Machine-learning estimates, not calculations

P63/mmc Ti(0001) on Imm2 Cu2SnTe3(121) was studied in ML-predicted r2SCAN+rVV10, where its W_sep equals 2.73 J/m².